{"compound": "single-layer SnSe2 contacted by AuAl2(111)", "method": "ML-r²SCAN+rVV10 with HSE06 band edges", "remark": "this method failed a lab check", "electron barrier [eV]": 0.1}